Estimates, from a fitted model

For each compound: ML-estimated modulus of compression [GPa]; ML-estimated Debye temperature θ_D [kelvin]; ML-estimated room-temperature thermal conductivity [W/(cm K)]; ML-estimated mean atomic volume [Å³]
HOsO$_3$ = 145 450 0.095 9.62
CPt$_2$V$_3$ (space group No. 213) = 276 390 0.0434 12.53
Li$_3$P$_{11}$ = 31.3 380 0.060 19.27
FeRhAs = 155 290 0.053 13.80
BaZn3Si = 53 290 0.177 21.7
KH3Ni2W2O10 (space group C2/m) = 67 360 0.0237 11.42
Cd$_7$S$_{7.7}$Se$_{0.3}$ = 59 220 0.054 24.9
O5PbSi2 = 60 380 0.0244 13.92
Fe6Ge2O13 = 182 550 0.067 10.92
Na$_4$NiWO$_6$ (space group No. 12) = 94 440 0.0261 11.35
AlFeBr$_5$ = 12.9 150 0.0096 29.8
NaSi$_2$PO$_6$ = 58 510 0.0278 12.41
AlCr = 124 540 0.209 13.47
gallium vanadate = 111 510 0.0386 11.91
Ba$_3$Na$_2$CrCo$_2$O$_{10}$ = 68 320 0.0161 14.97
Mn0.493Pb0.01Fe2.463O4 = 178 520 0.068 10.57